Estimated by a model fitted to DFT

Crystal, Symmetry, Case, Method, Remark, Result
HfZrO4, Pc, "substitutional Al on the Zr site next to substitutional As on the Hf site, an ordered alloy", ML-predicted HSE06, -, binding energy of the neutral pair 3.2 eV
wurtzite GaN, P63mc, Br at a site normally held by N as a nearest neighbour of B occupying one Ga site, surrogate HSE06, shallow levels aren't counted, ε(+2/0) referenced to the valence band edge 2.83 eV
cubic Y2O3, -, Si occupying one Y site and one In atom in place of a host Y atom side by side, surrogate HSE06, -, stabilization energy of the pair in In_Y(0) + Si_Y(+1) → In_Y–Si_Y(+1) 0.37 eV
ZnS, F-43m, "vacancy-mediated Sn diffusion, zinc-blende, on Zn's site, paired with a vacancy of Zn, charge -2", ML-r2SCAN, -, kinetic barrier to long-range diffusion 1.56 eV